These calculated values have been blurred a little, so none is exact.

We report the approximate HSE06+SOC VBO (In₀.₂₅Al₀.₇₅P₀.₁₂₅Sb₀.₈₇₅ relative to Al₀.₈₁₂₅Ga₀.₁₈₇₅As₀.₁₂₅Sb₀.₈₇₅) for the In₀.₂₅Al₀.₇₅P₀.₁₂₅Sb₀.₈₇₅/Al₀.₈₁₂₅Ga₀.₁₈₇₅As₀.₁₂₅Sb₀.₈₇₅ interface, pseudomorphic on GaSb(001) as about 0.22 eV.
The approximate r2SCAN (Ansatz, relaxing) value of the segregation energy per point defect for a Σ17(410) copper grain boundary with oxygen segregated to interstitial site 1 is -0.92 eV.
The relative energy of the most stable configuration found at 3.87 Å separation (q = +2, closest pair set to zero) for F(O)–Nb(Ti) in anatase titanium(IV) oxide, according to approximate r2SCAN, is -0.1 eV.
When Se_Ge or Se_Si at the interface between Si and the Si₀.₇₅Ge₀.₂₅(001) substrate (0.83×10¹⁴ per cm²) (remark: the alloy is an ordered stand-in) is treated with approximate r2SCAN, the E(solute at interface) − E(solute in bulk Si₀.₇₅Ge₀.₂₅) is about 0.03 eV.
